Estimates, from a fitted model

Columns: ML-estimated electrical resistivity [microhm-centimetres]; ML-estimated energy of formation [eV/at.]; ML-estimated mean atomic volume [Å^3]; ML-estimated Debye temperature [K]
Tb4Mn2Al18Re is 45 -0.38 17.6 455
Ho6Cu6Si6Sn5 is 35 -0.57 19.0 316
Ce4Co2As5 is 250 -1.20 22 267
L12 MgAl3 is 5.3 -0.04 18.0 438
HfFe is 17 -0.29 15.7 365
HfFe3Sb2 is 190 -0.28 16.7 290
Pr3SnC is 80 -0.64 26 269
AlNi2B2 is 29 -0.37 9.3 590
NiFe6Ge6 is 130 -0.15 13.1 412
B2CFe2Lu is 90 -0.46 10.6 435
Mn2GeN is 120 -0.36 11.8 426
Al4SiRh6 is 35 -0.98 13.4 418
LuBiRh is 100 -0.79 22 191
NdAsPd is 140 -1.27 21 257
TbTi3Cu is 90 -0.07 18.9 287
EuPd4 is 27 -0.49 17.7 239